All values below are estimates from a machine-learned model of what the named method would give, not calculations or measurements. Some random noise has been added.

System: B on the Si sublattice at the interface of ErAu on Si(111) (remark: an idealized interface); functional: surrogate r2SCAN; segregation energy (negative when the best interface site is more stable than a site inside the semiconductor): -0.6 eV.
Going by surrogate HSE06, the association energy (positive if bound) for neutral pair from neutral constituents for a defect pair of a Co dopant on a Zn site and a F dopant on a S site in zincblende zinc monosulfide (F-43m) should be about 1.2 eV.
In the surrogate r2SCAN description of an interstitial N atom in the interfacial region of ScGe/Si(001) (remark: an idealized interface), the bulk-to-interface transfer energy (dopant energy at the best interface site minus that in the semiconductor) is -2.21 eV.
The predicted solute segregation energy (energy with the dopant at its preferred interface site less that with it in the semiconductor) for a single Pt interstitial at an interface site in the a-Al$_{2}$Mg$_{2}$O$_{5}$/Si(001) stack (remark: an idealized interface; a learned potential made the glass), using surrogate r2SCAN, is -1.0 eV.
Checked the surrogate r2SCAN+rVV10 relaxed work of adhesion for the NiAl(110)/WSi-ended W$_{5}$Si$_{3}$(110) (W5Si3 type) interface with 13.4 atoms/nm² of S (remark: this method has passed no lab check, and failed one on pairs that react) and got 2.08 J/m².
We consider the complex formed by Nb in an interstitial position and N at the Sb position in zinc-blende GaSb (F-43m), for which the surrogate HSE06 association energy (positive if bound) for neutral pair from neutral constituents is 2.1 eV.
Note that the surrogate HSE06 binding energy (positive means attraction) for neutral defects for Ag on Si's site next to Sc on Ge's site in zinc-blende SiGe (F-43m, an ordered alloy) is 1.69 eV.
In surrogate r2SCAN, the dopant segregation energy (best interface site relative to the semiconductor interior, negative if the interface is preferred) associated with an interface between CaGe and SiGe(001) containing the Zn interstitial (remark: an idealized interface) is -1.86 eV.
Within surrogate r2SCAN, the relaxed separation work for Nb(110) bonded to MgO(001) (rock salt type) with O impurities at 2.8e14 cm⁻² in between (remark: not checked against measurements) comes to about 0.4 J/m².
The surrogate r2SCAN number for the interface segregation energy (referenced to the dopant inside the semiconductor, negative if the best interface site attracts it) of H at an interstitial site at the interface that Si(110) forms with V$_{3}$Si (remark: an idealized interface) is -1.0 eV.
The short answer is that the surrogate r2SCAN relaxed work of adhesion for Cu(111) on In$_{2}$O$_{3}$(01$\bar{1}$2) (corundum structure) with 0.57 ML of N between them (remark: not checked against measurements) is 0.0 J/m².
